Approximate values: calculated results with some random noise added.

This section concerns Si on Ga's site next to a vacancy of O in InGaZnO4 (P2/m, an ordered alloy), whose binding energy (positive if they attract) (Fermi level at the valence band's top) in approximate HSE06 is 0.01 eV.
Applied to the lanthanum-nitrogen pair (La<sub>Zr</sub>–N<sub>O</sub>) in ordered Hf<sub>0.5</sub>Zr<sub>0.5</sub>O<sub>2</sub> (Pc, monoclinic, compositionally ordered alloy), approximate PBE0 gives the binding energy (positive if they attract) (La_Zr(-1) + N_O(-1) → La_Zr–N_O(-2)) as -0.05 eV.
System: the nitrogen-nitrogen pair (N<sub>O</sub>–N<sub>O</sub>) in theta-aluminum oxide; functional: approximate PBE0; binding energy (positive if they attract) (N_O(0) + N_O(0) → N_O–N_O(0)): about 2.1 eV.
Property: binding energy (positive if they attract) (N_O(+3) + Ti_Zr(0) → N_O–Ti_Zr(+3)); system: N on O's site next to Ti on Zr's site in monoclinic ZrO2 (P21/c) (remark: the host may rearrange around N_O(+3)); approximate r2SCAN value: 0.92 eV.
Question: For Be on In's site next to S on P's site in zinc-blende InP (F-43m), what is the binding energy (positive if they attract) (Be_In(-1) + S_P(+1) → Be_In–S_P(0)) in approximate HSE06? Answer: about 0.38 eV.
Result for P on Ge's site next to a vacancy of Ge in diamond-cubic Ge (Fd-3m), approximate HSE06 level, binding energy (positive if they attract) (Fermi level at mid-gap): 1.27 eV.
Within the approximate PBE0 approximation, the binding energy (positive if they attract) (La_Zr(-1) + W_Hf(-3) → La_Zr–W_Hf(-4)) for the lanthanum-tungsten pair (La<sub>Zr</sub>–W<sub>Hf</sub>) in ordered Hf<sub>0.5</sub>Zr<sub>0.5</sub>O<sub>2</sub> (Pc, monoclinic, compositionally ordered alloy) (remark: some electrons of La_Zr–W_Hf(-4) may be the host's own; some electrons of W_Hf(-3) may be the host's own) takes the value about -0.16 eV.
